Properties predicted by machine learning for materials that may not exist (not simulated directly)

Al$_{3}$B$_{8}$ in Pmmm | ML-r2SCAN, quasi-harmonic to first order | mean linear thermal expansion coefficient at 300 K from r2SCAN: 7.7 10⁻⁶/K
C$_{14}$Ag$_{10}$N$_{4}$O$_{6}$ in P2$_{1}$/c | ML-r2SCAN+rVV10 | predicted bandgap: 0.71 eV
Mn$_{2}$SrS$_{4}$ in P2$_{1}$/m, As substituting for S (As$_{\mathrm{S}}$) | ML-HSE06 hybrid DFT (remark: further charges may be stable) | ε(0/+) − E$_{v}$: 0.53 eV
ScRbGeS$_{3}$ in P2$_{1}$/m | ML-r2SCAN+rVV10 | conduction-band effective mass: 0.57 m₀